Machine-learning estimates for real and hypothetical materials:

With ML-DFT-r2SCAN, we obtain for tetragonal CuCoNi₂ (No. 123) a free-carrier plasma energy without interband screening of 6.92 eV.

With ML-DFT-r2SCAN, we obtain for orthorhombic Y₄TeZn₃ (No. 47) a free-carrier plasma energy without interband screening of 3.02 eV.

With ML-DFT-r2SCAN, we obtain for monoclinic MnCoGa₂ (No. 14) a free-carrier plasma energy without interband screening of 1.86 eV.

With ML-DFT-r2SCAN, we obtain for Y3Mg3CuAgAu (P-6) a free-carrier plasma energy without interband screening of 3.85 eV.